The numbers that follow are not calculations or measurements: all are machine-learned estimates of what the specified method would give. Some random noise has been added.

Method: ML-HSE; property: interstitial-to-cluster binding energy; structure: Zr at an interstitial site trapped by a vacancy whose nearest neighbours include three As in diamond cubic Si (Fd-3m) (remark: all defects neutral); value: 2.1 eV.
Property: pair binding energy (neutral defects, positive = bound); system: a pair made of a Cd-for-Si substitution and a Zr-for-Ge substitution in zinc-blende Si₀.₅Ge₀.₅ (#216, atomically ordered alloy); ML-HSE value: 0.7 eV.
In the ML-HSE description of the AsP3V complex in diamond-cubic Ge (Fd$\bar{3}$m), the total association energy (energy released when the vacancy and all dopants come together, all species neutral) is about 5.94 eV.
Evaluating the Eb for neutral pair from neutral constituents (isolated defects minus complex) for the Re_Ge–Co_Ge center in zincblende SiGe (an ordered alloy) with ML-HSE gives about 0.7 eV.
For the B–Hf complex (B_Si–Hf_Si) in diamond cubic Si (Fd-3m), ML-HSE gives the binding energy (positive if they attract) (between neutral defects) as 0.68 eV.
